ML estimates for possibly hypothetical materials (not first-principles results):

crystal  symmetry  theory  bulk elastic modulus [GPa]
Sr2Mn3N4  R-3m, rhombohedral  ML-PBEsol  142
BaYSc7Te6As4  Cmcm, orthorhombic  ML-r2SCAN  58